Estimated by a model fitted to DFT

When cubic C(100) grown on tetragonal CuGaS<sub>2</sub>(110) is calculated with ML-r2SCAN+rVV10, the work of separation is 3.21 J/m².
We ran ML-r2SCAN+rVV10 on cubic CoAl(110) grown on orthorhombic Na<sub>2</sub>S<sub>5</sub>(110) (remark: this method failed a lab check: work of separation) and found that its work of separation is 2.02 J/m².
We ran ML-r2SCAN+rVV10 on Sn(100) deposited on Mo<sub>2</sub>C(111) (remark: this method has passed no lab check, and failed one on pairs that react) and found that its work of separation is 2.55 J/m².
When cubic HfC(100) grown on hexagonal Ru(10-10) is calculated with ML-r2SCAN+rVV10, the work of separation is 3.42 J/m².
We ran ML-r2SCAN+rVV10 on orthorhombic NiGe(001) grown on cubic LiCl(100) (remark: this method failed a lab check: work of separation) and found that its work of separation is 0.3 J/m².
We ran ML-r2SCAN+rVV10 on tetragonal LaCuOSe(101) grown on orthorhombic Sr<sub>2</sub>Ge(010) and found that its work of separation is 1.31 J/m².
When hexagonal GaN(11-20) grown on cubic PbTiO<sub>3</sub>(110) is calculated with ML-r2SCAN+rVV10, the work of separation is 1.59 J/m².
When rhombohedral Y<sub>2</sub>C(10-14) grown on B32 LiGa(111) is calculated with ML-r2SCAN+rVV10, the work of separation is 1.42 J/m².
We ran ML-r2SCAN+rVV10 on tetragonal AlGaAs<sub>2</sub>(100) [zincblende (110)] grown on tetragonal Bi<sub>2</sub>O<sub>2</sub>Se(112) and found that its work of separation is 1.03 J/m².
When orthorhombic Bi<sub>2</sub>S<sub>3</sub>(100) grown on cubic Cu<sub>3</sub>TaSe<sub>4</sub>(110) is calculated with ML-r2SCAN+rVV10, the work of separation is 0.5 J/m².
We ran ML-r2SCAN+rVV10 on cubic PtSn<sub>2</sub>(111) grown on cubic PrH<sub>2</sub>(110) and found that its work of separation is 1.38 J/m².
When cubic YPt<sub>3</sub>(110) grown on tetragonal ZrAl<sub>3</sub>(001) is calculated with ML-r2SCAN+rVV10, the work of separation is 4.85 J/m².
When eulytine-type Bi<sub>4</sub>Ge<sub>3</sub>O<sub>12</sub>(100) grown on sillenite-type Bi<sub>12</sub>GeO<sub>20</sub>(100) is calculated with ML-r2SCAN+rVV10, the work of separation is 1.04 J/m².
When P6/mmm TiB2(0001) on Pm-3m HfIr3(100) is calculated with ML-r2SCAN+rVV10, the work of separation is 6.8 J/m².
When CaF2-type NiSi<sub>2</sub>(110) grown on tetragonal WO<sub>3</sub>(001) is calculated with ML-r2SCAN+rVV10 (remark: this method failed a lab check: work of separation), the work of separation is 1.01 J/m².
When hexagonal YCu<sub>5</sub>(0001) grown on hexagonal Na<sub>3</sub>P(0001) is calculated with ML-r2SCAN+rVV10 (remark: this method failed a lab check: work of separation), the work of separation is 1.36 J/m².
When Fm-3m Cu(100) on Im-3m W(110) is calculated with ML-r2SCAN+rVV10, the work of separation is 4.58 J/m².
When R-3m PtTe(0001) on C2/m AlNbO4(110) is calculated with ML-r2SCAN+rVV10 (remark: this method failed a lab check: work of separation), the work of separation is 0.36 J/m².
When Cd(0001) deposited on KBr(001) is calculated with ML-r2SCAN+rVV10 (remark: this method failed a lab check: a work of adhesion's change between two substrates), the work of separation is 0.3 J/m².
When Sr(111) on Mo2N(001) (anti-anatase structure) is calculated with ML-r2SCAN+rVV10 (remark: this method has passed no lab check, and failed one on pairs that react), the work of separation is 1.7 J/m².
When tetragonal Hf<sub>2</sub>Ge(112) grown on orthorhombic Mo<sub>2</sub>C(010) is calculated with ML-r2SCAN+rVV10, the work of separation is 5.06 J/m².
When tetragonal Y<sub>2</sub>BiO<sub>2</sub>(101) grown on trigonal ZrTe<sub>2</sub>(0001) is calculated with ML-r2SCAN+rVV10, the work of separation is 0.75 J/m².
When Fd-3m LuRh2(110) on P42/mnm V8N(110) is calculated with ML-r2SCAN+rVV10, the work of separation is 5.14 J/m².
We ran ML-r2SCAN+rVV10 on tetragonal InGaSb<sub>2</sub>(001) [zincblende (100)] grown on tetragonal MgF<sub>2</sub>(110) and found that its work of separation is 0.4 J/m².